# Machine-learning estimates for real and hypothetical materials

- La1 Mg1 N3 Ti1 (Fddd): ML-r2SCAN meta-GGA r2SCAN gap without the coupling 1.19 eV
- Tb2V32Se33S2 (P-4): ML-r2SCAN meta-GGA distance to the next conduction band 0.04 eV
- Bi2 In1 K3 S6 (Cc): ML-r2SCAN+rVV10 estimated least direct gap slope with log volume -0.17 eV
- Pd4S(001)/CoS2(100) interface: ML-r2SCAN+rVV10 shortest distance across 2.28 Å